Calculated results with some random noise added

approximate HSE06 gives the O-S pair (O_i–S_C) in 4H-carborundum a pairing energy for neutral defects (positive = bound) of 2.49 eV.